Estimated by a model fitted to DFT

At the ML-estimated r²SCAN+rVV10 level, Pm-3m LaPd$_3$(111) with a P2$_1$3 PtAl(111) overlayer shows a work of separation of 3 J/m².